# Surrogate-model predictions for possibly hypothetical materials

| formula | symmetry | case | method | remark | result |
|---|---|---|---|---|---|
| BiCu2CoTi6Sr6O24 | P21 | 300 K | ML-DFT-r2SCAN | - | heat-capacity-weighted anharmonic phonon linewidth as a percentage of frequency 4.06 |
| Fe5Tl3Rb2Sb6O28 | I-4m2 | - | ML-r2SCAN+U shifted to the HSE06 gap | - | threshold energy for direct absorption of 10 per micrometer 3.93 eV |
| (100) AgNd2KS4 surface | Cmcm | - | ML-DFT-r2SCAN | 4f levels left out | predicted surface band gap 1.43 eV |
| AlZrNbO6 | P42nm | - | ML-DFT-r2SCAN | - | electron DOS mass m_de 2.46 m₀ |
| MnFrAs | P4/nmm | - | ML-r2SCAN+rVV10 | - | upper limit of the phonon spectrum 225 cm-1 |
| CePdGe2 | Cmcm | - | ML-DFT-r2SCAN | - | mass per unit volume 7.86 g cm⁻³ |
| Au4ZnMg | Fm-3m | - | ML-DFT-r2SCAN | - | electronic density of states N(E_F) with SO coupling 0.279 per eV per atom |
| Cr2CaMoO6 | R3 | - | ML-r2SCAN+U | - | c_V(298 K) 0.552 kJ/(kg K) |
| NSe2 | P1 | - | ML-r2SCAN+rVV10 shifted to the HSE06 gap | - | birefringence (λ = 589 nm) 1.35 |
| PbSn4CdRh2Ni3 | P-4 | - | ML-DFT-r2SCAN | - | net spin moment 0.000 μB per atom |
| Os3LaBAs | Cmcm | - | ML-DFT-r2SCAN | - | product of bulk resistivity and mean free path (ρ_0λ) along the optimal axis 14.9 ×10⁻¹⁶ Ω m² |
| Ir2Co2Al7ScCa4 | I4mm | - | ML-DFT-r2SCAN | - | Debye-averaged speed of sound 3.13 km/s |
| NaBiO2 | R-3c | - | ML-DFT-r2SCAN | - | C13 30 GPa |
| ScMg6O8 | Pm | - | ML-r2SCAN+U and HSE06 | - | R (below E_g) 0.092 |
| Ni19Fe4Zn3Al2 | P4/nmm | - | ML-DFT-r2SCAN | - | Im ε_inter at ħω = 5 eV 5.75 |
| PbGa3Cr3Mg2S12 | P63/mmc | - | ML-DFT-r2SCAN | - | C12 47 GPa |